- LaGeO₃Cl (space group C2/m), substitutional Al on the La site (AlLa): ML-r2SCAN with HSE06 band edges (remark: further charges may be stable) (0/1-) level relative to the valence band maximum 4.92 eV
- K$_{2}$AsOF$_{5}$ (space group I4mm), fluorine self-interstitial: ML-DFT-HSE06 (remark: further charges may be stable) (0/1-) level relative to the valence band maximum 2.33 eV
- yttrium tantalum oxide (YTaO$_{4}$) (space group P2/c), chlorine-for-oxygen substitution: ML-r2SCAN with HSE06 band edges (remark: further charges may be stable) (0/1-) level relative to the valence band maximum 4.95 eV
- barium strontium arsenide (Ba$_{4}$SrAs$_{4}$) (space group Cmce), thulium-for-barium substitution: ML-r2SCAN with HSE06 band edges (remark: further charges may be stable; 4f levels left out) (0/1-) level relative to the valence band maximum 1.11 eV
- chalcopyrite BeSnP$_{2}$, tellurium-for-phosphorus substitution: ML-DFT-HSE06 (remark: further charges may be stable) (0/1-) level relative to the valence band maximum 1.65 eV
- WMoSe2S2 (space group P-6m2), Nb on Mo's site: ML-DFT-HSE06 (remark: further charges may be stable) (0/1-) level relative to the valence band maximum 0.06 eV
- cesium gallium chromium oxide (CsGaCr$_{2}$O$_{8}$) (space group C2/m), missing cesium atom: ML-r2SCAN with HSE06 band edges (remark: further charges may be stable) (0/1-) level relative to the valence band maximum 1.02 eV
- calcium yttrium zirconium oxide (CaY$_{2}$ZrO$_{6}$) (space group R3), lithium-for-calcium substitution: ML-DD-RSH-CAM (remark: further charges may be stable) (0/1-) level relative to the valence band maximum 2.12 eV
- Y3O4F (space group Cmcm), F on O's site: ML-r2SCAN with HSE06 band edges (remark: further charges may be stable) (0/1-) level relative to the valence band maximum 5.57 eV
- sodium sulfide (Na$_{2}$S) (space group Fm$\bar{3}$m), nitrogen-for-sulfur substitution: ML-DFT-HSE06 (remark: further charges may be stable) (0/1-) level relative to the valence band maximum 2.76 eV
- ZnAlON (space group Pca21), Y on Al's site: ML-r2SCAN with HSE06 band edges (remark: further charges may be stable) (0/1-) level relative to the valence band maximum 4.34 eV
- lithium tungsten selenide (Li$_{2}$WSe$_{4}$) (space group I$\bar{4}$2m), arsenic-for-selenium substitution: ML-r2SCAN+rVV10 with HSE06 band edges (remark: further charges may be stable) (0/1-) level relative to the valence band maximum 1.28 eV
- InSb (space group F-43m), Mg on In's site: ML-DD-RSH-CAM (remark: further charges may be stable) (0/1-) level relative to the valence band maximum 0.01 eV
- AuPS$_{2}$ (space group Cm), phosphorus-on-gold antisite: ML-DFT-HSE06 (remark: further charges may be stable) (0/1-) level relative to the valence band maximum 1.01 eV
- ordered Cu$_{3}$Ta$_{0.5}$Nb$_{0.5}$Se$_{4}$ (space group F$\bar{4}$3m), tungsten-for-tantalum substitution: ML-DD-RSH-CAM (remark: further charges may be stable) (0/1-) level relative to the valence band maximum 2.41 eV
- Na2Sc2PaSe6 (space group C2/m), Pa vacancy: ML-DD-RSH-CAM (remark: further charges may be stable) (0/1-) level relative to the valence band maximum 1.35 eV
- In$_{3}$AsSe$_{6}$ (space group P$\bar{1}$), magnesium-for-indium substitution: ML-DFT-HSE06 (remark: further charges may be stable) (0/1-) level relative to the valence band maximum 0.16 eV
- La$_{2}$Cu$_{2}$O$_{2}$TeS (space group P4mm), fluorine-for-oxygen substitution: ML-DFT-HSE06 (remark: further charges may be stable) (0/1-) level relative to the valence band maximum 2.28 eV
- cubic Mg$_{3}$P$_{2}$, aluminum-for-magnesium substitution: ML-DFT-HSE06 (remark: further charges may be stable) (0/1-) level relative to the valence band maximum 2.36 eV
- CsGaRhRuO$_{6}$ (space group C222$_{1}$), missing gallium atom: ML-r2SCAN+rVV10 with HSE06 band edges (remark: further charges may be stable) (0/1-) level relative to the valence band maximum 0.93 eV
- Ge(SeO3)2 (space group Pa-3), Cl on O's site: ML-DD-RSH-CAM (remark: further charges may be stable) (0/1-) level relative to the valence band maximum 5.37 eV
- ordered Mg$_{0.5}$Cd$_{0.5}$Te$_{0.75}$Se$_{0.25}$ (space group C2), chlorine-for-selenium substitution: ML-r2SCAN+rVV10 with HSE06 band edges (remark: further charges may be stable) (0/1-) level relative to the valence band maximum 2.15 eV
- HgCa$_{2}$Te$_{2}$Se (space group Cmc2$_{1}$), chromium-for-tellurium substitution: ML-r2SCAN+rVV10 with HSE06 band edges (remark: further charges may be stable) (0/1-) level relative to the valence band maximum 1.32 eV
- silver molybdenum oxide (Ag$_{2}$MoO$_{4}$) (space group Pnnm), missing oxygen atom: ML-r2SCAN with HSE06 band edges (remark: further charges may be stable) (0/1-) level relative to the valence band maximum 2.41 eV
- Mg3Mn4Cr4CdS16 (space group P-1), Li on Mg's site: ML-r2SCAN with HSE06 band edges (remark: further charges may be stable) (0/1-) level relative to the valence band maximum 0.17 eV
- tetragonal LiBO$_{2}$, nitrogen-for-oxygen substitution: ML-r2SCAN with HSE06 band edges (remark: further charges may be stable) (0/1-) level relative to the valence band maximum 3.58 eV
- orthorhombic Al$_{2}$Mo$_{3}$O$_{12}$, molybdenum-on-aluminum antisite: ML-DFT-HSE06 (remark: further charges may be stable) (0/1-) level relative to the valence band maximum 4.98 eV
- ZrGeTe4 (space group Cmc21), Sb on Te's site: ML-r2SCAN+rVV10 with HSE06 band edges (remark: further charges may be stable) (0/1-) level relative to the valence band maximum 0.05 eV
- ZnCN$_{2}$ (space group I$\bar{4}$2d), copper-for-zinc substitution: ML-DD-RSH-CAM (remark: further charges may be stable) (0/1-) level relative to the valence band maximum 3.55 eV
- MgSnN2 (space group I-42d), Li on Mg's site: ML-DD-RSH-CAM (remark: further charges may be stable) (0/1-) level relative to the valence band maximum 1.18 eV
- potassium cadmium chloride (KCdCl$_{3}$) (space group Pnma), chlorine self-interstitial: ML-r2SCAN+rVV10 with HSE06 band edges (remark: further charges may be stable) (0/1-) level relative to the valence band maximum 2.28 eV
- sodium aluminum telluride (Na$_{3}$AlTe$_{3}$) (space group P2$_{1}$/c), nitrogen-for-tellurium substitution: ML-r2SCAN+rVV10 with HSE06 band edges (remark: further charges may be stable) (0/1-) level relative to the valence band maximum 0.77 eV